Surrogate-model predictions

With estimated r2SCAN+rVV10, we obtain for hexagonal Dy (0001) deposited on hexagonal Ho (0001) an interfacial work of separation of 2.39 J m-2.

With estimated r2SCAN+rVV10, we obtain for rhombohedral Ni3Se2 (10-11) deposited on hexagonal VB2 (10-12) an interfacial work of separation of 2.72 J m-2.